Estimates for ideal, clean interfaces

ML-predicted r2SCAN+rVV10 gives P-6m2 TaN(10-10) on P6/mmm NbB2(11-20) an interfacial work of separation of 2.25 J/m².

ML-predicted r2SCAN+rVV10 gives a film of TiRe(110) (Pm-3m) on Pt(110) (Fm-3m) an interfacial work of separation of 5.55 J/m².

ML-predicted r2SCAN+rVV10 gives a film of Mo5Si3(101) (I4/mcm) on Ta4AlC3(0001) (P6_3/mmc) an interfacial work of separation of 4.63 J/m².

ML-predicted r2SCAN+rVV10 predicts that a film of V3Ge(111) (Pm-3n) on Ca3SiO(110) (Pnma) (remark: this method failed a lab check: work of separation) has an interfacial work of separation of 1.81 J/m².

ML-predicted r2SCAN+rVV10 gives Pm-3m ScPt3(111) on P63/mmc Ta2AlC(0001) an interfacial work of separation of 5.19 J/m².

ML-predicted r2SCAN+rVV10 gives a film of Cu3Sn(001) (Pmmn) on TaB2(0001) (P6/mmm) an interfacial work of separation of 3.36 J/m².

ML-predicted r2SCAN+rVV10 predicts that P63/mmc NiSb(10-10) on Cmcm InPO4(001) (remark: this method failed a lab check: work of separation) has an interfacial work of separation of 1.03 J/m².

ML-predicted r2SCAN+rVV10 gives a film of NbN(10-10) (P-6m2) on NbB2(10-11) (P6/mmm) an interfacial work of separation of 2.3 J/m².

ML-predicted r2SCAN+rVV10 gives a film of Pt(111) (Fm-3m) on YSi2(10-10) (P6/mmm) an interfacial work of separation of 4.07 J/m².

ML-predicted r2SCAN+rVV10 gives a film of Cu2O(110) (Pn-3m) on GdInO3(10-10) (P6_3cm) an interfacial work of separation of 1.63 J/m².

ML-predicted r2SCAN+rVV10 predicts that Cmcm Nb2B3(111) on Im-3m Mo(110) has an interfacial work of separation of 4.44 J/m².

ML-predicted r2SCAN+rVV10 gives a film of Mg(0001) (P6_3/mmc) on VH2(111) (Fm-3m) an interfacial work of separation of 1.61 J/m².

ML-predicted r2SCAN+rVV10 predicts that a film of CaCd2Sb2(0001) (P-3m1) on SiC2N4(111) (Pn-3m) has an interfacial work of separation of 0.87 J/m².

ML-predicted r2SCAN+rVV10 predicts that a film of Ba2CaWO6(001) (I4/m) on AlInP2(001) (P-4m2) [zincblende (100)] has an interfacial work of separation of 1.35 J/m².

ML-predicted r2SCAN+rVV10 predicts that a film of Sc2C(01-11) (P-3m1) on TaRu(111) (P4/mmm) has an interfacial work of separation of 3.47 J/m².

ML-predicted r2SCAN+rVV10 gives Fm-3m TaC(100) on Pm-3m SrTl(110) an interfacial work of separation of 1.32 J/m².

ML-predicted r2SCAN+rVV10 predicts that Sb(0001) deposited on ZrO2(001) (baddeleyite structure) (remark: this method failed a lab check: a work of adhesion's change between two substrates) has an interfacial work of separation of 0.44 J/m².

ML-predicted r2SCAN+rVV10 predicts that a film of Zr3Al3C5(0001) (P6_3/mmc) on RbHoS2(0001) (R-3m) (remark: this method failed a lab check: work of separation) has an interfacial work of separation of 0.3 J/m².

ML-predicted r2SCAN+rVV10 gives a film of P(010) (Cmce) on Na2S5(110) (Pnma) an interfacial work of separation of 0.18 J/m².

ML-predicted r2SCAN+rVV10 gives Sb(0001) deposited on YB2(10−11) (aluminium diboride structure) (remark: this method has passed no lab check, and failed one on pairs that react) an interfacial work of separation of 1.2 J/m².

ML-predicted r2SCAN+rVV10 gives a film of LaBi(100) (Fm-3m) on Nb3Se4(10-10) (P6_3/m) an interfacial work of separation of 1.12 J/m².

ML-predicted r2SCAN+rVV10 gives Pt(001) deposited on CeO2(110) (fluorite structure) (remark: this method failed a lab check: a work of adhesion's change between two substrates) an interfacial work of separation of 1.66 J/m².

ML-predicted r2SCAN+rVV10 predicts that a film of V3B2(201) (P4/mbm) on BaTiO3(11-20) (R3m) (remark: this method failed a lab check: work of separation) has an interfacial work of separation of 2.18 J/m².

ML-predicted r2SCAN+rVV10 gives Pm-3m ScAl3(111) on Fm-3m Ir(111) an interfacial work of separation of 4.78 J/m².